Surrogate-model predictions

- Fm-3m Ir(100)/Fm-3m YPo(100) junction: ML-r2SCAN+rVV10 separation work 3.35 J m-2
- F-43m CdS(110)/R-3m BaTiF6(01-12) junction: ML-r2SCAN+rVV10 separation work 0.37 J m-2